Machine-learning estimates for known or invented materials (not simulated directly)

Within ML-r2SCAN+rVV10, a-Nb₀.₃₃Ta₀.₃₁Bi₀.₂₈Zr₀.₀₈Ox (remark: a learned potential made the glass) is found to have a formation energy of -2.66 eV per atom.
The (510) surface plane of monoclinic Na₂ZnSe₂ (No. 12) was studied in ML-r2SCAN+rVV10, where its surface energy equals 0.39 J/m².
Within ML-PBEsol, the (001) surface of V2IrB2 (P4/mmm) is found to have an electron work function of 5.24 eV.
strontium in nickel at 650 K was studied in ML-r2SCAN, where its free energy of grain boundary segregation equals -2.18 eV.
hexagonal SnBe₃O₄ (No. 190) was studied in ML-HSE06, where its predicted band gap equals 3.55 eV.
Neutral Va_Te in rhombohedral PtTe₁₅O₄₈ (No. 148) (Te-rich conditions) was studied in ML-r2SCAN, where its defect formation energy equals 9.42 eV.
Al0.8125Ga0.1875As/Cd0.125Mg0.875S0.625Se0.375 on InP(001) was studied in ML-HSE06 with spin–orbit coupling (remark: this method failed a lab check), where its CBO (Cd₀.₁₂₅Mg₀.₈₇₅S₀.₆₂₅Se₀.₃₇₅ − Al₀.₈₁₂₅Ga₀.₁₈₇₅As) equals 0.03 eV.
MgGa2Pd2 (R-3m) was studied in ML-r2SCAN+rVV10, where its bulk modulus K equals 113 GPa.
Within ML-r2SCAN, orthorhombic Ga₂MnReN (No. 25) is found to have a bulk modulus K of 154 GPa.
Within ML-r2SCAN, a-Zr₀.₇Si₀.₁₉La₀.₁₁Ox (remark: a learned potential made the glass) is found to have an ε(0) of 19.4.
triclinic La₂YScSe₆ (No. 2) was studied in ML-r2SCAN+rVV10, where its bulk modulus K equals 59 GPa.
cubic Zn₂Sn₃O₈ (No. 212) was studied in ML-r2SCAN (remark: without LO-TO splitting), where its highest optical phonon frequency at Γ equals 676 cm-1.
Within ML-r2SCAN+rVV10, a-Bi₀.₄₄Ta₀.₄₂Al₀.₀₇Nb₀.₀₇Ox (remark: a learned potential made the glass) is found to have a formation energy of -2.43 eV per atom.
trigonal LuSc₂N₂ (No. 164) was studied in ML-r2SCAN, where its electron-phonon resistivity at 300 K equals 18.9 μΩ cm.
Within ML-r2SCAN, La3Ni2S7 (I4/mmm) is found to have a bulk modulus K of 84 GPa.
Within ML-r2SCAN+rVV10, the Nb(110)/single-layer GaSe junction is found to have an ideal work of separation (unrelaxed) of 3.68 J/m².
Within ML-r2SCAN+rVV10, trigonal Ca₂AsP (No. 156) is found to have a hole effective mass of 0.56 m_0.
Within ML-r2SCAN+rVV10, the Cu₃Au(111)/Mo₂C(101) interface (remark: this method failed a lab check) is found to have an ideal work of separation of 3.12 J/m².
orthorhombic Sr₂GeO₄ (No. 59) was studied in ML-r2SCAN, where its electronic contribution to the dielectric constant from r2SCAN equals 3.15.
Mg2ScSbN4 (P4122) was studied in ML-r2SCAN+rVV10, where its predicted band gap equals 2.24 eV.
Within ML-r2SCAN+rVV10 with HSE06 band edges, cubic SrO(100)/hexagonal BaAgSb(10-10), fit 2 is found to have a VBO (SrO − BaAgSb) of -2.53 eV.
Within ML-r2SCAN+rVV10, orthorhombic CoB(001) on an orthorhombic Pt₃Ge₂(100) substrate (remark: this method failed a lab check) is found to have an ideal work of separation of 3.49 J/m².
Within ML-r2SCAN+rVV10, Ac4H5N3O5 (P-1) is found to have a conduction-band effective mass of 0.66 m_0.
Within ML-r2SCAN, tetragonal CrCo₂Pt₉ (No. 123) is found to have a formation energy of -0.18 eV per atom.